Approximate values from a learned model for known or invented materials (not simulated directly):

Calculations on ScTc₄Ge₂ in P4₂/mnm, tetragonal with ML-r2SCAN yield a formation energy of -0.36 eV/atom.